At the ML-r2SCAN+rVV10 shifted to the HSE06 gap level, ordered SnTe0.5S1.5 in C2 shows an estimated absorption onset relative to the band gap of 0.166 eV.